# Predictions of a model fitted to DFT for real and hypothetical materials

ML-r2SCAN+rVV10 run on melt-quenched amorphous Ga14Se71Te15 (remark: a learned potential made the glass) finished: formation energy = -0.13 eV/atom
ML-DFT-r2SCAN run on PdBe4 (I4/m) finished: predicted band gap = 0.00 eV
ML-DFT-r2SCAN run on Ba2Fe(OH)7 (C2/c) finished: hole mass = 15.5 m_e
ML-r2SCAN+rVV10 run on NbSe2–single-layer GaTe interface finished: unrelaxed work of separation = 0.26 J/m²
ML-DFT-r2SCAN run on EuGdSb2O8 (I-4m2) finished: hole mass = 6.7 m_e
ML-DFT-r2SCAN run on Ce2Rh4Al3 (Cmce) finished: bulk modulus = 130 GPa
ML-DFT-r2SCAN run on Sm3BeCrO7 (P1), at 300 K finished: isotopically pure lattice thermal conductivity = 3.8 W/(m K)
ML-DFT-r2SCAN run on Dy3ScIn(151) (Cmcm) finished: work function = 3.37 eV